Task: estimate the ML-r²SCAN and HSE06 result for AgGaCr4Se8 in F-43m, #216.
Answer: maximum e31,f 0.082 C/m2

Task: estimate the ML-r²SCAN result for Ag2SiP2 in I-42d, #122.
Answer: maximum e31,f 0.297 C/m2

Task: estimate the ML-r²SCAN+rVV10 and r²SCAN result for CdAu2GeO4 in I222.
Answer: maximum e31,f 0.329 C/m2

Q: What does ML-r²SCAN give for ordered Hf0.5Ti0.5O2 in P1, #1?
A: The maximum e31,f is 1.36 C/m2.